# Learned estimates of DFT results (not simulated directly)

ML-DD-r²SCANH with spin-orbit coupling gives tetragonal Au1 Cu2 Nb1 S4 (P-42m, No. 111) an estimated E_gap of 2.43 eV.
ML-DD-r²SCANH with spin-orbit coupling predicts that Mg5Zn2Cd3Si10P20 (Cc) has an estimated E_gap of 2.26 eV.
ML-HSE06 gives triclinic Ba2 O16 Pt3 Ra2 Zr3 (P-1, No. 2) an estimated E_gap of 3.26 eV.
ML-HSE06 predicts that monoclinic Br10 Cd3 Si2 Y4 (C2/m, No. 12) has an estimated E_gap of 1.09 eV.
ML-GW (G0W0@HSE06) predicts that monoclinic Ca2 Se4 Ti1 (C2/m, No. 12) has an estimated E_gap of 1.62 eV.
ML-HSE06 predicts that tetragonal Ga1 O7 Sn9 Zn3 (I4/mcm, No. 140) has an estimated E_gap of 0.00 eV.
ML-QSGW predicts that trigonal Al1 N3 Y2 (P-3m1, No. 164) has an estimated E_gap of 2.61 eV.
ML-HSE06 gives trigonal As2 Bi1 In2 Se5 Sn4 (P3, No. 143) an estimated E_gap of 0.00 eV.